Surrogate-model predictions

ML-estimated r2SCAN+rVV10 gives Pm-3m ScPt(111) on F-43m AlP(100) (remark: this method failed a lab check: work of separation) an interface separation energy of 2.33 J/m^2.

ML-estimated r2SCAN+rVV10 predicts that Ag2F (01-11) (P-3m1) covered by Hf (0001) (P63/mmc) has an interface separation energy of 3.77 J/m^2.